ML estimates (not calculations).

When CaPdRuSn₂ (I-4m2) is calculated with ML-r²SCAN, the predicted electronic band gap is 0.0 eV.
When the Re(0001)–PtCoO₂(01−12) interface is calculated with ML-r2SCAN+rVV10 (remark: this method failed a lab check), the work of separation (WoS) is 3.0 J m-2.
When aluminum silicon lanthanum oxynitride glass (Al₀.₄₂Si₀.₄₂La₀.₁₆O₀.₈₅₅N₀.₅₇) is calculated with ML-r²SCAN (remark: a learned potential made the glass), the predicted energy gap including band tails is 3.1 eV.
We ran ML-r²SCAN on a Be₃Ba gate on ZrO₂ (remark: a learned potential made the glass) and found that its work of separation with slabs frozen at the interface geometry is 2.5 J m-2.
We ran ML-r2SCAN with HSE06 band edges on a chlorine dopant on an oxygen site in Ga₂ZrO₅ (Cmcm) (at the chemical potential limit most favorable to the defect) (remark: further charges may be stable) and found that its formation energy with the Fermi level at midgap is 0.8 eV.
We ran ML-HSE06 + spin-orbit coupling on GaAs0.625Sb0.375/In0.75Ga0.25As0.25P0.75 on GaSb(001) (remark: this method failed a lab check) and found that its hole barrier from the first layer into the second layer is 0.5 eV.
When the Cd(0001)–tetragonal zirconia-type HfO₂(001) interface is calculated with ML-r2SCAN+rVV10 (remark: this method failed a lab check), the work of separation (WoS) is 0.5 J m-2.
We ran ML-r2SCAN+U+rVV10 on KNa₂UBr₆ (R3) and found that its effective hole mass is 40 m0.